{"formula": "LiCoS2", "sg": "P63/mmc", "case": "T/K = 300", "xc": "ML-r2SCAN meta-GGA", "phonon frequency below which 50% of the heat is carried [cm-1]": 149}
{"formula": "strontium selenite (SrSeO3)", "sg": "P21/m", "case": "T/K = 300", "xc": "ML-r2SCAN meta-GGA", "phonon frequency below which 50% of the heat is carried [cm-1]": 57.9}
{"formula": "KBaPS4", "sg": "Pnma", "case": "T/K = 300", "xc": "ML-r²SCAN+rVV10", "phonon frequency below which 50% of the heat is carried [cm-1]": 31.4}
{"formula": "NaY3Nb6Ge2O18", "sg": "P63/m", "case": "at 300 K", "xc": "ML-r2SCAN meta-GGA", "phonon frequency below which 50% of the heat is carried [cm-1]": 58.3}
{"formula": "Ba4HoPuRuPtO12", "sg": "P-1", "case": "T/K = 300", "xc": "ML-r2SCAN meta-GGA", "phonon frequency below which 50% of the heat is carried [cm-1]": 50.9}
{"formula": "NaLaGe2O6", "sg": "C2/c", "case": "T/K = 300", "xc": "ML-r2SCAN meta-GGA", "phonon frequency below which 50% of the heat is carried [cm-1]": 50.0}
{"formula": "LiAuTeSe3", "sg": "P21/m", "case": "T/K = 300", "xc": "ML-r2SCAN meta-GGA", "phonon frequency below which 50% of the heat is carried [cm-1]": 30.2}
{"formula": "ZnGa4P4Te", "sg": "R3m", "case": "at 300 K", "xc": "ML-r2SCAN meta-GGA", "phonon frequency below which 50% of the heat is carried [cm-1]": 64.9}
{"formula": "C22H24N4O8", "sg": "P-1", "case": "at 300 K", "xc": "ML-r2SCAN meta-GGA", "phonon frequency below which 50% of the heat is carried [cm-1]": 52.5}
{"formula": "Ra3Sr2CaSe6", "sg": "C2/m", "case": "at 300 K", "xc": "ML-r²SCAN+rVV10", "phonon frequency below which 50% of the heat is carried [cm-1]": 38.1}
{"formula": "SeTi2O2(PO4)2", "sg": "P21/c", "case": "T/K = 300", "xc": "ML-r²SCAN+U", "phonon frequency below which 50% of the heat is carried [cm-1]": 63.7}
{"formula": "CsInSe2", "sg": "C2/c", "case": "T/K = 300", "xc": "ML-r2SCAN meta-GGA", "phonon frequency below which 50% of the heat is carried [cm-1]": 25.0}
{"formula": "KSmSe2", "sg": "R-3m", "case": "at 300 K", "xc": "ML-r²SCAN+rVV10", "phonon frequency below which 50% of the heat is carried [cm-1]": 60.9}
{"formula": "Zr(N2O4)(OH)2", "sg": "C2/c", "case": "T/K = 300", "xc": "ML-r2SCAN meta-GGA", "phonon frequency below which 50% of the heat is carried [cm-1]": 59.4}
{"formula": "TiSnI4", "sg": "P42/mnm", "case": "T/K = 300", "xc": "ML-r²SCAN+rVV10", "phonon frequency below which 50% of the heat is carried [cm-1]": 25.3}
{"formula": "thorium oxide selenide (ThOSe)", "sg": "P4/nmm", "case": "T/K = 300", "xc": "ML-r2SCAN meta-GGA", "phonon frequency below which 50% of the heat is carried [cm-1]": 65.0}
{"formula": "double perovskite Sr2HoRuO6", "case": "T/K = 300", "xc": "ML-r2SCAN meta-GGA", "phonon frequency below which 50% of the heat is carried [cm-1]": 58.7}
{"formula": "SrCa2Zn3Cd3S9", "sg": "R3m", "case": "at 300 K", "xc": "ML-r2SCAN meta-GGA", "phonon frequency below which 50% of the heat is carried [cm-1]": 43.8}
{"formula": "Y2VSe4(PSe4)", "sg": "I-4m2", "case": "T/K = 300", "xc": "ML-r2SCAN meta-GGA", "phonon frequency below which 50% of the heat is carried [cm-1]": 33.9}
{"formula": "CaSrAuP", "sg": "F-43m", "case": "T/K = 300", "xc": "ML-r²SCAN+rVV10", "phonon frequency below which 50% of the heat is carried [cm-1]": 56.7}
{"formula": "AsTeO4Br", "sg": "P21/m", "case": "at 300 K", "xc": "ML-r2SCAN meta-GGA", "phonon frequency below which 50% of the heat is carried [cm-1]": 42.4}
{"formula": "Sr2Cu(YO3)2", "sg": "C2/m", "case": "T/K = 300", "xc": "ML-r2SCAN meta-GGA", "phonon frequency below which 50% of the heat is carried [cm-1]": 59.6}
{"formula": "Cs3NaMg4Sb4", "sg": "P-1", "case": "T/K = 300", "xc": "ML-r2SCAN meta-GGA", "phonon frequency below which 50% of the heat is carried [cm-1]": 26.7}
{"formula": "AcGd3Sc4O12", "sg": "Pm", "case": "T/K = 300", "xc": "ML-r2SCAN meta-GGA", "phonon frequency below which 50% of the heat is carried [cm-1]": 47.4}
{"formula": "MgZn2IS6", "sg": "C2/c", "case": "T/K = 300", "xc": "ML-r2SCAN meta-GGA", "phonon frequency below which 50% of the heat is carried [cm-1]": 33.6}
{"formula": "Be3Ta2O8", "sg": "C2/c", "case": "T/K = 300", "xc": "ML-r2SCAN meta-GGA", "phonon frequency below which 50% of the heat is carried [cm-1]": 61.9}
{"formula": "LaLiO2", "sg": "P1", "case": "T/K = 300", "xc": "ML-r2SCAN meta-GGA", "phonon frequency below which 50% of the heat is carried [cm-1]": 46.0}
{"formula": "BaZn5O6", "sg": "Cmmm", "case": "at 300 K", "xc": "ML-r2SCAN meta-GGA", "phonon frequency below which 50% of the heat is carried [cm-1]": 58.8}
{"formula": "BaMgSrS3", "sg": "Pm", "case": "T/K = 300", "xc": "ML-r2SCAN meta-GGA", "phonon frequency below which 50% of the heat is carried [cm-1]": 43.0}
{"formula": "Sr4BiSbO8", "sg": "Cmmm", "case": "at 300 K", "xc": "ML-r2SCAN meta-GGA", "phonon frequency below which 50% of the heat is carried [cm-1]": 58.6}
{"formula": "ordered Mg0.5Hg0.5Te", "sg": "R3m", "case": "T/K = 300", "xc": "ML-r²SCAN+rVV10", "phonon frequency below which 50% of the heat is carried [cm-1]": 32.8}
{"formula": "sulfuric anhydride (SO3)", "sg": "Pna21", "case": "T/K = 300", "xc": "ML-r2SCAN meta-GGA", "phonon frequency below which 50% of the heat is carried [cm-1]": 82.2}